# Estimates from a network trained on simulations (not first-principles results)

## interface between crystalline MoTiN2 and amorphous hafnium oxide, with 2 O/nm² at the interface
ML-DFT (r2SCAN) results
remark: a learned potential made the glass; this method failed a lab check
WF_eff: 4.6 eV

## monoclinic K2Na2O7P2 (C2/m, No. 12)
ML-DFT (r2SCAN) results
effective hole mass: 8 m_0

## triclinic C2Nb2V (P-1, No. 2)
ML-DFT (r2SCAN) results
predicted bandgap: 0.0 eV

## amorphous SiO2/HfO2 with a mixed-oxide dipole layer (50% Ca, 50% Pr)
ML-DFT (r2SCAN) results
remark: a learned potential made the glass; this method failed a lab check; the HfO2 is largely crystalline
threshold voltage shift ΔV_th: -0.78 V

## glassy Te69Se27P4
ML-r²SCAN with HSE06's shift results
remark: a learned potential made the glass; this method failed a lab check
predicted Tauc-plot optical bandgap: 0.6 eV

## tetragonal Ba4In2Se5Te2 (P4/mbm, No. 127), Nd substitutional on In
ML-r²SCAN+rVV10 with HSE06 band edges results
remark: further charges may be stable; 4f levels left out
(+/0) level relative to the valence band maximum: 0.2 eV

## orthorhombic GeSe4Sr3 (Pmn21, No. 31)
ML-DFT (r2SCAN) results
high-frequency dielectric constant ε_∞: 5.9

## glassy Si0.64Te0.36O2
ML-r²SCAN+rVV10 results
remark: a learned potential made the glass
energy of formation ΔE_f: -2.3 eV/atom

## triclinic LaO8RbS2 (P-1, No. 2), La–Rb antisite pair, charge: 0
ML-DFT (r2SCAN) results
formation energy of a pair of neighbouring anti-site defects: 1.6 eV

## K2TaSeCl5 (P-1)
ML-r²SCAN+rVV10 results
predicted bandgap: 2.1 eV

## tetragonal MnRu2Sc (P4/mmm, No. 123)
ML-DFT (r2SCAN) results
Drude plasma energy ħΩ_p: 5.2 eV

## interface between BeOs and amorphous hafnium silicate
ML-DFT (r2SCAN) results
remark: a learned potential made the glass
unrelaxed W_sep: 2.0 J m⁻²

## Cu2TiSi (Pmm2)
ML-DFT (r2SCAN) results
predicted bandgap: 0.0 eV

## orthorhombic LaO3Y (Pnma, No. 62), N substitutional on O
ML-r²SCAN with HSE06 band edges results
remark: further charges may be stable
(0/-) level relative to the valence band maximum: 2.2 eV

## hexagonal Pd3Sn3Ti2 (P63/mcm, No. 193)
ML-DFT (r2SCAN) results
Drude plasma energy ħΩ_p: 2.4 eV

## tetragonal Cu2La5Pt (I4/mcm, No. 140)
ML-DFT (r2SCAN) results
predicted bandgap: 0.0 eV

## monoclinic HfNb9RhTa (Pm, No. 6)
ML-PBEsol with spin–orbit coupling results
ρ(300 K): 34 μΩ cm

## Ru2NbGa (P4/mmm)
ML-DFT (r2SCAN) results
Drude plasma energy ħΩ_p: 2.9 eV

## glassy Si44As28Se28
ML-r²SCAN with HSE06's shift results
remark: a learned potential made the glass; this method failed a lab check
predicted Tauc-plot optical bandgap: 1.6 eV

## monoclinic AlGaPdPt (P21, No. 4)
ML-DFT (r2SCAN) results
B_0: 177 GPa

## interface between Zr2Pd and N-terminated diamond(111)
ML-r²SCAN with HSE06 band edges results
remark: this method failed a lab check
n-type Schottky barrier: 2.1 eV

## monoclinic BaBiF6Rb (Cm, No. 8)
ML-r²SCAN+U results
effective hole mass: 6 m_0

## interface between MgLa and aluminum antimonide (001)
ML-DFT (r2SCAN) results
specific interface energy γ_i: -1.3 J m⁻²

## orthorhombic P4Rb2Zn5 (Cmcm, No. 63), Zn hopping between interstitial positions, ion charge: 2, path: the easiest
ML-r²SCAN on a learned potential's paths results
diffusion barrier: 0.6 eV

## Sc3Rh2Ge3 (Cmcm)
ML-DFT (r2SCAN) results
predicted bandgap: 0.0 eV

## Sr2Ti3O8 (C2/m), interstitial H, in the growth that favours it most
ML-r²SCAN with HSE06 band edges results
remark: further charges may be stable
E_form (E_F at midgap): -0.1 eV

## tin(101)/NaInS2(10-14)
ML-r²SCAN+rVV10 results
remark: this method failed a lab check
separation work: 0.4 J m⁻²

## YVO4 (I41/amd), Co on V's site, in the growth that favours it most
ML-r²SCAN with HSE06 band edges results
remark: further charges may be stable
E_form (E_F at midgap): 2.1 eV

## orthorhombic Co4GaTi2 (Immm, No. 71)
ML-DFT (r2SCAN) results
Drude plasma energy ħΩ_p: 2.8 eV

## melt-quenched amorphous Fe41Ni35K18Al6
ML-DFT (r2SCAN) results
remark: a learned potential made the glass
mass density: 5.4 g/cm^3

## monoclinic BeF6LuTl (C2/c, No. 15)
ML-hybrid DFT (HSE06) results
predicted bandgap: 6.7 eV

## amorphous Lu70B30 oxide
ML-r²SCAN+rVV10 results
remark: a learned potential made the glass
tensile modulus: 105 GPa